Surrogate-model predictions for materials that may not exist (not first-principles results)

ML-r2SCAN predicts that BaPdTeO6 (space group P-31c) (T = 300 K) has an isochoric heat capacity per unit volume of 2.0 MJ/(m³ K).

ML-r2SCAN gives the (111) surface of Zn2Sn3O8 (space group C2/m) an isotropic part of the surface stress tensor (positive for tension) of -0.4 N/m.